Predictions of a model fitted to DFT for real and hypothetical materials

| Compound | Symmetry | Functional | Result |
|---|---|---|---|
| Bi2CuCl12 | P-1 | ML-r2SCAN+rVV10 shifted to the HSE06 gap | onset of direct absorption at 1 per μm 2.18 eV |
| La3ScMn4Pd12 | C2/m | ML-r²SCAN | least unscreened plasma energy over polarisations 2.15 eV |
| AcMgPuO6 | P312 | ML-r2SCAN+U shifted to the HSE06 gap | birefringence at 589 nm 0.037 |
| VON | I41md | ML-r2SCAN shifted to the HSE06 gap | birefringence at long wavelengths 0.262 |